Neural-network predictions for possibly hypothetical materials (not simulated directly)

| compound | symmetry | case | theory | remark | result |
|---|---|---|---|---|---|
| Y$_2$Al$_3$Si | Pmm2 | - | ML-r²SCAN | - | Drude plasma energy ħΩ_p 3.98 eV |
| KLaO$_2$ (10-14) on cubic CdSe (111)A | - | - | ML-r2SCAN+rVV10 with HSE06 band edges | - | E$_v$(film) - E$_v$(substrate) -1.05 eV |
| LaHO | R-3m | - | ML-r²SCAN | - | ε$_∞$ (r2SCAN) 4.52 |
| amorphous silicon magnesium calcium oxynitride (Mg/(Si+Mg+Ca) = 0.23, Ca/(Si+Mg+Ca) = 0.17, N/(N+O) = 0.13) | - | - | ML-r2SCAN with HSE06's shift | a learned potential made the glass; this method failed a lab check | estimated optical gap E$_{opt}$ from Tauc extrapolation 5.77 eV |
| ThOs4P12 | Im-3 | - | ML-r²SCAN | - | elastic shear modulus 136 GPa |
| ZrRh$_3$/In$_2$AsP (001) Schottky contact | - | - | ML-r2SCAN with HSE06 band edges | this method failed a lab check | n-type SBH 0.01 eV |
| amorphous Si42Ta32Al26 oxynitride with 15% N | - | - | ML-r²SCAN | a learned potential made the glass | estimated electronic band gap taking tail states into account 2.94 eV |
| Y$_2$AuRu(10-1) surface | P2$_1$/m | - | ML-RPBE | - | ΔE_O (RPBE) -1.56 eV |
| ordered AgIn$_{0.5}$Al$_{0.5}$Te$_2$ | I-4 | at a temperature of 300 K | ML-r2SCAN+rVV10 | - | monoisotopic lattice thermal conductivity 1.41 W/mK |
| ScNi$_2$/InAs (001) Schottky contact | - | - | ML-r2SCAN with HSE06 band edges | this method failed a lab check | n-type SBH -0.55 eV |
| ordered GeTe$_{0.25}$Se$_{0.75}$ | R3m | point defect N$_{Te}$, defect formation energy minimized over growth conditions | ML-r2SCAN+rVV10 with HSE06 band edges | further charges may be stable | E$_{form}$ (E$_F$ at midgap) 1.53 eV |
| ordered Y$_3$Mo$_{0.5}$W$_{0.5}$N$_5$ | P6$_3$mc | point defect V$_{Mo}$ | ML-HSE | further charges may be stable | (1+/0) donor level above the valence band 1.73 eV |
| MnGeI$_4$(100) surface | C2/m | - | ML-r2SCAN+rVV10 | - | ionization potential (IP) 5.94 eV |
| In$_{0.6875}$Al$_{0.3125}$As$_{0.1875}$P$_{0.8125}$–In$_{0.5}$Ga$_{0.5}$P heterointerface on a (001) ZnSe substrate | - | - | ML-HSE06 + SOC | this method failed a lab check | E$_v$(first layer) - E$_v$(second layer) 0.06 eV |
| a-Se$_{0.45}$Si$_{0.37}$Te$_{0.18}$ | - | - | an ML model of a learned potential | - | density 3.34 g/cm³ |
| LiBePO$_4$ | P-1 | - | ML-PBE0 | - | ε(0) 5.43 |
| As (0001)–single-layer BiOI interface | - | - | ML-r2SCAN+rVV10 | - | unrelaxed work of adhesion 0.23 J m-2 |
| KNdTe$_2$ | R-3m | point defect H$_{i}$ | an ML model of the study of a defect (r2SCAN+rVV10, against HSE06's band edges) | further charges may be stable | defect formation energy (DFE) with E$_F$ at the center of the band gap, under defect-favoring growth conditions 1.87 eV |
| MoSnGeP3 | R3m | - | ML-r2SCAN+rVV10 | - | bulk modulus B 59 GPa |
| NaBiS2 | R-3m | - | ML-r²SCAN | - | electronic part of the relative permittivity (ε$_{el}$) 7.72 |
| NaMo(SO$_4$)$_2$ | P-3 | - | ML-r2SCAN+U | without LO-TO splitting | maximum zone-center phonon frequency (no LO-TO splitting) 1262 cm^-1 |
| YZrCo6B4 | P6/mmm | - | ML-r²SCAN | - | Drude plasma energy ħΩ_p 3.32 eV |
| HfRhAs(100) surface | Pnma | - | ML-r²SCAN | - | E$_{vac}$ − E$_F$ 3.28 eV |
| BaPr$_2$Ti$_3$O$_{10}$ | Cmcm | point defect V$_{Pr}$ | ML-DD-RSH-CAM | further charges may be stable; 4f levels left out | acceptor ionization energy (0/1−) 1.92 eV |